Estimates, from a fitted model

# ML-estimated bandgap [electron volts]; ML-estimated thermal conductivity [W/(m K)]; ML-estimated linear thermal expansion coefficient [10⁻⁶/K]
Al2Be3Ge6O18 6.54 7.6 0.8
ErBaS2Br 3.23 1.31 14
CdCs2Te2 2.97 0.55 26
In2Cd3Cs2Se2Cl10 3.30 0.57 23
Rb2BaP2S6 4.09 0.79 25
K0.08Na0.92HF2 10.27 2.70 30
NiYSr2O6 1.22 2.93 10
Cl2Cu6S5 1.42 1.52 18
orthorhombic Sr3As3I2 (Pnma) 1.28 0.83 20
RbLiBa2O3 3.84 0.85 19
K6Ge2Te7 1.51 0.78 30
Rb0.05K1.95SO4 7.57 1.30 36
CsYSe2 3.16 1.79 16
WK3ClO4 5.14 1.29 30
Cu0.223Ag0.669In5.503Se7.605 1.19 1.49 10
K2SnBr4 3.03 0.53 37